crystal & symmetry & method & remark & top optical phonon [cm⁻¹] \\
\hline
K4Tl8La4SeS11 & Pm & ML-r²SCAN+rVV10 & without LO-TO splitting & 261 \\
Si3As4 & P-43m & ML-r²SCAN & without LO-TO splitting & 430 \\
Cd$_{4}$Se$_{3}$O & Pmn2$_{1}$ & ML-r²SCAN+rVV10 & without LO-TO splitting & 411 \\
Sr$_{4}$CaAu$_{2}$O$_{8}$ & I4/mmm & ML-r²SCAN & without LO-TO splitting & 593 \\
Co$_{3}$Mn & Pm$\bar{3}$m & ML-r²SCAN & without LO-TO splitting & 275 \\
ZnGa$_{2}$Se$_{4}$ & P$\bar{4}$2m & ML-r²SCANh & without LO-TO splitting & 265 \\
Ra$_{2}$HgO$_{2}$Cl$_{2}$ & C2/m & ML-HSEsol & without LO-TO splitting & 633 \\
MnSn$_{3}$O$_{8}$ & Immm & ML-r²SCAN & without LO-TO splitting & 777 \\
BaNiO4 & I41/a & ML-PBEsol+U & without LO-TO splitting & 838 \\
Mn2VO5 & C2/c & ML-r²SCAN+U & without LO-TO splitting & 865 \\
CaAs$_{2}$O$_{6}$ & C2/m & ML-r²SCAN+U & without LO-TO splitting & 763 \\
Gd$_{3}$YFe$_{4}$O$_{12}$ & Pm & ML-r²SCAN+U & without LO-TO splitting & 660 \\